| formula | space group | case | functional | remark | transition level above valence band (+1/0) [eV] |
|---|---|---|---|---|---|
| Ag2BiCuAl4O12 | P-1 | Cl on O's site | ML-r²SCAN with HSE06 band edges | further charges may be stable | 1.35 |